Calculated results with some random noise added

1. HfO2 in Pca2_1, N at the O position next to interstitial H: approximate HSE06 pairing energy ((N_{O}–H_{i})⁻² from N_{O}⁻¹ + H_{i}⁻¹, positive = bound) 0.05 eV
2. wurtzite GaN, Zn at the Ga position next to a Ga vacancy: approximate HSE06 (remark: Zn_Ga–v_Ga(+1) can rearrange into a lower defect; the host may rearrange around Zn_Ga–v_Ga(+1); Zn_Ga–v_Ga can rearrange into a lower defect) pairing energy ((Zn_{Ga}–V_{Ga})⁺¹ from Zn_{Ga}⁰ + V_{Ga}⁺¹, positive = bound) 1.77 eV